formula & symmetry & system & method & remark & result \\
\hline
triclinic CaYO(PO4) & P-1 & - & ML-r²SCAN & - & K0 94 GPa \\
KAlSe2 & I4/mcm & (103) surface & ML-r²SCAN & - & surface energy γ 0.30 J/m^2 \\
P-3m1 Ta2C(0001) on a Fm-3m MgO(100) substrate, lattice match 2 & - & - & ML-r²SCAN+rVV10 with HSE06 band edges & this method failed a lab check & n-SBH 2.81 eV \\
amorphous P3Se83Te14 & - & - & ML-r²SCAN+rVV10 & a learned potential made the glass & density 4.42 g/cm3 \\
rhombohedral Sb & R-3m & single tin impurity atom & ML-r²SCAN+rVV10 & - & solution enthalpy referenced to the pure solute element 0.05 eV \\
orthorhombic LaSbTiO6 & Cmmm & - & ML-r²SCAN, quasi-harmonic to first order & - & average linear CTE at 300 K (r2SCAN) 4.8 ppm/°C \\
interface of β-In0.5Al0.5GaO3 with β-Ga1.5Al0.5O3 on β-In0.25Ga1.75O3(010) & - & - & an ML model of a dielectric-dependent hybrid with spin–orbit coupling & this method failed a lab check & conduction-band edge of β-Al0.5Ga1.5O3 above that of β-Al0.5In0.5GaO3 0.48 eV \\
amorphous Co70La14Ta16 & - & - & ML-r²SCAN & a learned potential made the glass & E_form 0.08 eV per atom \\